Estimated by a model fitted to DFT

| Compound | Space group | System | Theory | Result |
|---|---|---|---|---|
| 4H-SiC | P63mc | S on C's site next to S on Si's site | surrogate HSE06 hybrid DFT | binding energy (positive if they attract) (between neutral defects) 1.82 eV |
| c-Si | - | defect pair of an interstitial F atom and an interstitial Fe atom | ML-HSE06 hybrid DFT | binding energy (positive if they attract) (Fermi level at the conduction band's bottom) 0.59 eV |
| hexagonal BN | - | defect pair of a substitutional C impurity at the N site and a substitutional Zr impurity at the B site | estimated HSE06 hybrid DFT | binding energy (positive if they attract) (C_N(-1) + Zr_B(+1) → C_N–Zr_B(0)) 1.79 eV |
| α-Al2O3 | - | defect pair of an interstitial C atom and an interstitial Ni atom | estimated HSE06 hybrid DFT | binding energy (positive if they attract) (C_i(-2) + Ni_i(0) → C_i–Ni_i(-2)) 1.38 eV |
| alpha-quartz SiO2 | - | defect pair of a substitutional Ga impurity at the Si site and an interstitial N atom | estimated HSE06 hybrid DFT | binding energy (positive if they attract) (Ga_Si(-1) + N_i(+1) → Ga_Si–N_i(0)) 1.82 eV |
| HfZrO4 | Pc | Ti on Hf's site next to W on Zr's site, an ordered alloy | surrogate HSE06 hybrid DFT | binding energy (positive if they attract) (Ti_Hf(0) + W_Zr(+1) → Ti_Hf–W_Zr(+1)) 0.21 eV |
| monoclinic ZrO2 | - | defect pair of a substitutional Ga impurity at the Zr site and a substitutional Lu impurity at the Zr site | ML-HSE06 hybrid DFT | binding energy (positive if they attract) (Ga_Zr(-1) + Lu_Zr(-1) → Ga_Zr–Lu_Zr(-2)) -0.02 eV |
| alpha-quartz GeO2 | P3121, No. 152 | defect pair of a substitutional Lu impurity at the Ge site and a substitutional Mg impurity at the Ge site | ML-estimated HSE06 hybrid DFT | binding energy (positive if they attract) (between neutral defects) 2.15 eV |